NaB3 in P4/mbm was studied in an ML model of an optimally tuned hybrid, where its estimated bandgap equals 1.77 eV.